To the reader: each result here is what a machine-learned model estimates the named functional would give, not a calculation or measurement. Some random noise has been added.

According to ML-r²SCAN, the interfacial segregation energy for the ZrSi/Ge(110) interface with a single S interstitial (remark: an idealized interface) equals -2.3 eV.
Going by ML-r²SCAN, the segregation energy per dopant atom for interstitial Cr in the interfacial region of TaGe₂/Si(110) (remark: an idealized interface) should be -1.52 eV.
ML-r²SCAN segregation energy (energy change on moving the dopant from inside the semiconductor to its most stable interface site) for a substitutional Sn atom where Be meets Si(110) (remark: an idealized interface): -0.8 eV.
System: Bi on the Si sublattice at the junction of amorphous Al₀.₆Nd₀.₄O₁.₅ and Si(001) (remark: an idealized interface; a learned potential made the glass); functional: ML-r²SCAN; interface segregation energy (referenced to the dopant inside the semiconductor, negative if the best interface site attracts it): about 0.0 eV.
Note that the ML-r²SCAN energy of segregation (dopant at the optimal interface site minus dopant in the semiconductor) for the Ni interstitial at the interface of Si(110) with an overlayer of Sb (remark: an idealized interface) is -0.37 eV.
